Machine-learning estimates for materials that may not exist (not first-principles results):

Ca6Sb3As (space group #14) / ML-r²SCAN / low-frequency dielectric constant 16.7
NaBaB9O15 (space group #161) / ML-r2SCAN and HSE06 / low-frequency dielectric constant 4.89
Cs2PtF4 (space group Pnma) / ML-r2SCAN+U+rVV10 and HSE06 / low-frequency dielectric constant 5.88
SnReF6 (space group #148) / ML-r2SCAN+U, with HSE06's ε∞ / low-frequency dielectric constant 13.6
CrTiVS4 (space group #8) / ML-r2SCAN and r2SCAN+rVV10 / low-frequency dielectric constant 16.9
Na4MgAlAs3 (space group #14) / ML-r²SCAN / low-frequency dielectric constant 14.0
Al4In9Ga3Se16 (space group #156) / ML-r2SCAN and r2SCAN+rVV10 / low-frequency dielectric constant 11.5
Al2SnS4 (space group P43212) / ML-r2SCAN and r2SCAN+rVV10 / low-frequency dielectric constant 26.0
Na2AgSb (space group #63) / ML-r²SCAN / low-frequency dielectric constant 16.2
InLaS3 (space group #9) / ML-r²SCAN / low-frequency dielectric constant 18.3
Ge2TaO6 (space group #148) / ML-r²SCAN / low-frequency dielectric constant 14.9
Mn6ZnSiCl4O15 (space group Pnnm) / ML-r2SCAN+U, with HSE06's ε∞ / low-frequency dielectric constant 9.0